Calculated results with some random noise added

C substituting for O beside a C atom occupying an O site in beta-Ga2O3 was studied in approximate HSE06, where its transition level below conduction band (+2/+1) equals 1.19 eV. Within approximate HSE06, phosphorus in place of one silicon atom next to the silicon vacancy in β-Si3N4 (remark: the host may rearrange around P_Si–v_Si(-1); the host may rearrange around P_Si–v_Si(-2); P_Si–v_Si can rearrange into a lower defect) is found to have a CBM-referenced depth of ε(-1/-2) of 2.87 eV.